Properties predicted by machine learning for possibly hypothetical materials (not simulated directly):

[ML-r2SCAN meta-GGA] (210)-oriented GaSiTi2 surface (P4/mmm, #123): WF = 4.1 eV